Estimates for ideal, clean interfaces

When Cu₂SiSe₃(010) (Cc) covered by YbSi₂(101̄1) (P6/mmm) is calculated with estimated r²SCAN+rVV10 (remark: this method failed a lab check: work of separation), the work per unit area to separate the interface into two free surfaces is 1.2 J/m².
We ran estimated r²SCAN+rVV10 on AgI(111)B (F4̄3m) covered by PdSb₂(111) (Pa3̄) (remark: this method failed a lab check: work of separation) and found that its work per unit area to separate the interface into two free surfaces is 1.16 J/m².
We ran estimated r²SCAN+rVV10 on BaO-ended BaZrO₃(001) with a Cd(0001) overlayer (remark: this method failed a lab check: a work of adhesion's change between two substrates) and found that its reversible work per unit area to separate the interface into two free surfaces is 0.63 J/m².
We ran estimated r²SCAN+rVV10 on LaYO₃(110) (Pnma) covered by TaSe₃(101̄) (P2₁/m) (remark: this method failed a lab check: work of separation) and found that its work per unit area to separate the interface into two free surfaces is 0.42 J/m².
When Fm-3m Fe3Si(111) on I41md NbP(001) is calculated with estimated r²SCAN+rVV10, the work per unit area to separate the interface into two free surfaces is 4.67 J/m².
We ran estimated r²SCAN+rVV10 on CrCl₃(0001) (R3̄) covered by SrSn(010) (Cmcm) (remark: this method failed a lab check: work of separation) and found that its work per unit area to separate the interface into two free surfaces is 0.42 J/m².
We ran estimated r²SCAN+rVV10 on PrCd(100) (Pm3̄m) covered by ScAl₃(100) (Pm3̄m) and found that its work per unit area to separate the interface into two free surfaces is 2.07 J/m².
We ran estimated r²SCAN+rVV10 on CsICl₂(011̄2) (R3̄m) covered by ZnO(0001)A (P6₃mc) and found that its work per unit area to separate the interface into two free surfaces is 0.57 J/m².
When ZrOS(110) (P2₁3) covered by RuSi(110) (P2₁3) is calculated with estimated r²SCAN+rVV10, the work per unit area to separate the interface into two free surfaces is 1.42 J/m².
We ran estimated r²SCAN+rVV10 on TlInS₂(0001) (P6₃/mmc) covered by PtF₄(110) (Fdd2) and found that its work per unit area to separate the interface into two free surfaces is 1.36 J/m².
When LiPd(101̄0) (P6̄m2) covered by MoO₂(101) (P4₂/mnm) is calculated with estimated r²SCAN+rVV10, the work per unit area to separate the interface into two free surfaces is 2.27 J/m².
We ran estimated r²SCAN+rVV10 on Li₂SiO₃(100) with an Al(001) overlayer (remark: this method failed a lab check: a work of adhesion's change between two substrates) and found that its reversible work per unit area to separate the interface into two free surfaces is 0.47 J/m².
When In(110) (I4/mmm) covered by ZrGe(001) (Pnma) is calculated with estimated r²SCAN+rVV10, the work per unit area to separate the interface into two free surfaces is 1.47 J/m².
When BaWO₄(001) (I4₁/a) covered by YP(100) (Fm3̄m) is calculated with estimated r²SCAN+rVV10 (remark: this method failed a lab check: work of separation), the work per unit area to separate the interface into two free surfaces is 1.02 J/m².
When InAs(110) (F4̄3m) covered by VTc(100) (Pm3̄m) is calculated with estimated r²SCAN+rVV10 (remark: this method failed a lab check: work of separation), the work per unit area to separate the interface into two free surfaces is 2.83 J/m².
When P63mc ZnS(10-10) [4H polytype] on R-3m LaCuO2(01-12) is calculated with estimated r²SCAN+rVV10, the work per unit area to separate the interface into two free surfaces is 0.85 J/m².
When P4/mmm TiAl(101) on P4/mbm Ta3B2(110) is calculated with estimated r²SCAN+rVV10, the work per unit area to separate the interface into two free surfaces is 4.89 J/m².
We ran estimated r²SCAN+rVV10 on Cr(100) (Im3̄m) covered by PtSi(100) (Pnma) and found that its work per unit area to separate the interface into two free surfaces is 3.6 J/m².
We ran estimated r²SCAN+rVV10 on P213 CoSi(100) on Fm-3m CsF(100) (remark: this method failed a lab check: work of separation) and found that its work per unit area to separate the interface into two free surfaces is 0.5 J/m².
When FePt(001) (P4/mmm) covered by NdTe(100) (Fm3̄m) is calculated with estimated r²SCAN+rVV10, the work per unit area to separate the interface into two free surfaces is 2.45 J/m².
When Fm-3m BaS(100) on Pa-3 ZnSe2(100) is calculated with estimated r²SCAN+rVV10, the work per unit area to separate the interface into two free surfaces is 0.46 J/m².
When YIr₂(111) (Fd3̄m) covered by SrSn(010) (Cmcm) is calculated with estimated r²SCAN+rVV10, the work per unit area to separate the interface into two free surfaces is 2.23 J/m².
When In(101) on LiCl(110) (rock salt structure) is calculated with estimated r²SCAN+rVV10 (remark: this method failed a lab check: a work of adhesion's change between two substrates), the reversible work per unit area to separate the interface into two free surfaces is 0.31 J/m².
We ran estimated r²SCAN+rVV10 on Fm-3m Co2MnAl(100) on Pm-3m TlCl(110) (remark: this method failed a lab check: work of separation) and found that its work per unit area to separate the interface into two free surfaces is 1.03 J/m².
We ran estimated r²SCAN+rVV10 on NiSi₂(111) (Fm3̄m) covered by Mo₂N(101) (I4₁/amd) and found that its work per unit area to separate the interface into two free surfaces is 4.28 J/m².
When HfSiS(001) (P4/nmm) covered by Y₂BiO₂(101) (I4/mmm) is calculated with estimated r²SCAN+rVV10, the work per unit area to separate the interface into two free surfaces is 0.73 J/m².
When K₂MgH₄(001) (I4/mmm) covered by LaCuO₂(011̄2) (R3̄m) is calculated with estimated r²SCAN+rVV10, the work per unit area to separate the interface into two free surfaces is 0.56 J/m².
We ran estimated r²SCAN+rVV10 on Nb₅Te₄(110) (I4/m) covered by DyH₂(111) (Fm3̄m) and found that its work per unit area to separate the interface into two free surfaces is 1.23 J/m².
We ran estimated r²SCAN+rVV10 on HfRu(111) (Pm3̄m) covered by RuB₂(100) (Pmmn) and found that its work per unit area to separate the interface into two free surfaces is 5.03 J/m².
When CsGeI₃(112̄0) (R3m) covered by W(110) (Im3̄m) is calculated with estimated r²SCAN+rVV10 (remark: this method failed a lab check: work of separation), the work per unit area to separate the interface into two free surfaces is 1.37 J/m².
When I4/mcm W5Si3(110) on I4/mcm Mo5Ge3(110) is calculated with estimated r²SCAN+rVV10, the work per unit area to separate the interface into two free surfaces is 5.14 J/m².
We ran estimated r²SCAN+rVV10 on AlAs(111)B (F4̄3m) covered by GaAs(111)B (F4̄3m) and found that its work per unit area to separate the interface into two free surfaces is 1.58 J/m².